Neural-network predictions for materials that may not exist:

With ML-DFT-r2SCAN, we obtain for Sr$_{2}$PdGa$_{3}$Sn$_{4}$ [P-4m2, #115] an interband contribution to ε$_{2}$ at 0.5 eV of 59.
Calculations on Ni$_{2}$IrTe$_{6}$ [P-31m, #162] with ML-r²SCAN+rVV10 yield an interband contribution to ε$_{2}$ at 0.5 eV of 45.1.
With ML-DFT-r2SCAN, we obtain for La$_{2}$Ni$_{4}$AuAs$_{3}$ [Imm2, #44] an interband contribution to ε$_{2}$ at 0.5 eV of 50.
Calculations on Sr$_{6}$CuPt [P-31c, #163] with ML-DFT-r2SCAN yield an interband contribution to ε$_{2}$ at 0.5 eV of 58.
Calculations on MoPt$_{3}$ [P6$_{3}$/mmc, #194] with ML-DFT-r2SCAN yield an interband contribution to ε$_{2}$ at 0.5 eV of 89.
With ML-DFT-r2SCAN, we obtain for Rh$_{4}$Zn$_{3}$Si [I4/mmm, #139] an interband contribution to ε$_{2}$ at 0.5 eV of 19.4.
With ML-DFT-r2SCAN, we obtain for Ba$_{2}$LaNi$_{3}$Au$_{33}$ [P4/mbm, #127] an interband contribution to ε$_{2}$ at 0.5 eV of 101.
Calculations on AlHfSe$_{2}$ [P-3m1, #164] with ML-r²SCAN+rVV10 yield an interband contribution to ε$_{2}$ at 0.5 eV of 8.5.
With ML-DFT-r2SCAN, we obtain for Sr$_{14}$Mn$_{7}$Ag$_{21}$Sb$_{3}$Pt$_{7}$ [Cmmm, #65] an interband contribution to ε$_{2}$ at 0.5 eV of 46.
With ML-DFT-r2SCAN, we obtain for Sr$_{2}$ScMg$_{9}$ [Pmn2$_{1}$, #31] an interband contribution to ε$_{2}$ at 0.5 eV of 116.
With ML-DFT-r2SCAN, we obtain for CaRhPd$_{6}$ [P4/mmm, #123] an interband contribution to ε$_{2}$ at 0.5 eV of 85.
Calculations on Ag2InAs [P-3m1] with ML-DFT-r2SCAN yield an interband contribution to ε$_{2}$ at 0.5 eV of 21.1.
Calculations on TmAl$_{2}$Pt$_{3}$ [P4/mmm, #123] with ML-DFT-r2SCAN yield an interband contribution to ε$_{2}$ at 0.5 eV of 60.
Calculations on Ca$_{3}$Ni$_{7}$Si$_{4}$ [C2/m, #12] with ML-DFT-r2SCAN yield an interband contribution to ε$_{2}$ at 0.5 eV of 73.
With ML-DFT-r2SCAN, we obtain for CuRhZn$_{2}$ [Pma2, #28] an interband contribution to ε$_{2}$ at 0.5 eV of 46.
With ML-DFT-r2SCAN, we obtain for MnNi2RhN [P4/mmm] an interband contribution to ε$_{2}$ at 0.5 eV of 65.
With ML-DFT-r2SCAN, we obtain for Ta$_{4}$MoSb$_{4}$ [I4/m, #87] an interband contribution to ε$_{2}$ at 0.5 eV of 49.
Calculations on Rh$_{2}$PdAu [Fm-3m, #225] with ML-DFT-r2SCAN yield an interband contribution to ε$_{2}$ at 0.5 eV of 144.
Calculations on Ca2Sb2As3 [C2/m] with ML-r²SCAN+rVV10 yield an interband contribution to ε$_{2}$ at 0.5 eV of 12.7.
Calculations on Mg$_{2}$PdSn [P2$_{1}$/m, #11] with ML-DFT-r2SCAN yield an interband contribution to ε$_{2}$ at 0.5 eV of 55.
Calculations on Zr$_{4}$C$_{2}$SiSb [R3, #146] with ML-DFT-r2SCAN yield an interband contribution to ε$_{2}$ at 0.5 eV of 49.
With ML-DFT-r2SCAN, we obtain for Au$_{5}$Hf$_{2}$ [C2/c, #15] an interband contribution to ε$_{2}$ at 0.5 eV of 61.
With ML-DFT-r2SCAN, we obtain for La2Pd4Ge3Sn [P-4m2] an interband contribution to ε$_{2}$ at 0.5 eV of 64.
With ML-DFT-r2SCAN, we obtain for ScTiCu2 [P4/mmm] an interband contribution to ε$_{2}$ at 0.5 eV of 67.
Calculations on Ni3Pt4F [I4/mmm] with ML-DFT-r2SCAN yield an interband contribution to ε$_{2}$ at 0.5 eV of 101.
With ML-DFT-r2SCAN, we obtain for Mg7NbIn25Ga [C2/m] an interband contribution to ε$_{2}$ at 0.5 eV of 207.
With ML-DFT-r2SCAN, we obtain for ScMgRuIn [F-43m, #216] an interband contribution to ε$_{2}$ at 0.5 eV of 57.
With ML-DFT-r2SCAN, we obtain for W$_{2}$Ga$_{6}$Ti [C2/m, #12] an interband contribution to ε$_{2}$ at 0.5 eV of 29.4.
With ML-DFT-r2SCAN, we obtain for La4Ag2In5 [P2/m] an interband contribution to ε$_{2}$ at 0.5 eV of 77.
With ML-DFT-r2SCAN, we obtain for SrGa$_{2}$AgPd$_{2}$ [P6/mmm, #191] an interband contribution to ε$_{2}$ at 0.5 eV of 51.
Calculations on Ba$_{5}$Ca$_{3}$GaSi$_{4}$Ag$_{9}$ [P-4m2, #115] with ML-DFT-r2SCAN yield an interband contribution to ε$_{2}$ at 0.5 eV of 46.
Calculations on CaMg2Zn [P4/nmm] with ML-DFT-r2SCAN yield an interband contribution to ε$_{2}$ at 0.5 eV of 79.